Surrogate-model predictions

Crystal, Symmetry, System, Theory, Remark, Result
HfZrO₄, "Pc, No. 7", "Ag(Hf)-W(Hf) pair, chemically ordered alloy", ML-HSE06, -, association energy (> 0 is attractive) for Ag(Hf)⁻ + W(Hf)²⁺ → (Ag(Hf)–W(Hf))⁺ 0.67 eV
wurtzite GaN, -, "Sr–vacancy pair moving on the Ga sublattice, q = -4", ML-estimated r2SCAN, -, migration barrier 2.57 eV
wurtzite ZnO, -, V(O)-Fᵢ pair, ML-HSE06, -, association energy (> 0 is attractive) for V(O)²⁺ + Fᵢ⁻ → (V(O)–Fᵢ)⁺ 1.97 eV
zinc blende InP, -, "interstitial Zr diffusion, q = +1", surrogate HSE06, -, migration barrier 1.74 eV
alpha-Al₂O₃, "R-3c, No. 167", Re(Al)-Sn(Al) pair, ML-estimated HSE06, shallow levels aren't counted, E(2+/+) - E_VBM 4.15 eV
monoclinic HfO₂, -, "Te–vacancy pair moving on the O sublattice, q = 0", estimated r2SCAN, -, migration barrier 3.43 eV
InGaZnO₄, "P2/m, No. 10", "Ta(Zn)-Liᵢ pair, chemically ordered alloy", estimated HSE06, -, association energy (> 0 is attractive) for Ta(Zn)³⁺ + Liᵢ⁺ → (Ta(Zn)–Liᵢ)⁴⁺ -0.91 eV
diamond cubic Si, Fd-3m, Ru on Si's site next to a vacancy of Si, ML-HSE06, shallow levels aren't counted, E(0/-) - E_VBM 0.91 eV
β-Ga₂O₃, -, "interstitial Al diffusion, q = +1", estimated r2SCAN, -, migration barrier 1.29 eV
hexagonal La2O3, P-3m1, As on La's site next to Ca on La's site, ML-predicted HSE06, -, association energy (> 0 is attractive) for As(La)²⁺ + Ca(La)⁻ → (As(La)–Ca(La))⁺ 0.45 eV
MgO, Fm-3m, Ga on Mg's site next to interstitial Cu, ML-predicted HSE06, -, "association energy (> 0 is attractive) for p-type limit, EF = Ev -1.09 eV"
cubic diamond (C), -, Si(C)-Niᵢ pair, ML-HSE06, -, association energy (> 0 is attractive) for neutral defects 0.25 eV
cubic Y2O3, Ia-3, interstitial Cl next to interstitial Cl, ML-estimated HSE06, -, association energy (> 0 is attractive) for neutral defects 0.99 eV
diamond-cubic Ge, Fd-3m, Zn on Ge's site next to interstitial O, ML-estimated HSE06, -, association energy (> 0 is attractive) for Zn(Ge)²⁻ + Oᵢ⁰ + h⁺ → (Zn(Ge)–Oᵢ)⁻ 0.13 eV
c-BN, -, In(B)-Kᵢ pair, ML-predicted HSE06, -, association energy (> 0 is attractive) for In(B)⁰ + Kᵢ⁺ → (In(B)–Kᵢ)⁺ 0.15 eV
cubic In₂O₃, -, Sc(In)-Oᵢ pair, ML-predicted HSE06, -, association energy (> 0 is attractive) for Sc(In)⁰ + Oᵢ²⁻ → (Sc(In)–Oᵢ)²⁻ 0.32 eV
cubic BAs, "F-43m, No. 216", N(As)-V(As) pair, ML-predicted HSE06, -, association energy (> 0 is attractive) for EF = Ev + Eg/2 0.63 eV
4H-SiC, -, "interstitial Cr diffusion, q = +2", ML-predicted HSE06, -, migration barrier 3.25 eV
baddeleyite (ZrO₂), -, Ge(Zr)-Si(Zr) pair, estimated HSE06, shallow levels aren't counted, E(2-/3-) - E_VBM 5.18 eV
sinoite (Si₂N₂O), -, interstitial Co atom complexed with an interstitial vanadium atom, ML-estimated HSE06, -, "association energy (> 0 is attractive) for p-type limit, EF = Ev -2.29 eV"
α-quartz SiO₂, -, "interstitial Br diffusion, q = +1", surrogate r2SCAN, -, migration barrier 0.55 eV
beta-Si3N4, P63/m, Ta on Si's site next to interstitial H, ML-HSE06, -, association energy (> 0 is attractive) for EF = Ev + Eg/2 1.04 eV
rock salt TiC, -, Cl–vacancy pair moving on the C sublattice, ML-predicted r2SCAN, -, migration barrier 4.19 eV
CaF2, Fm-3m, C on Ca's site next to Y on Ca's site, estimated HSE06, -, association energy (> 0 is attractive) for EF = Ev + Eg/2 -0.11 eV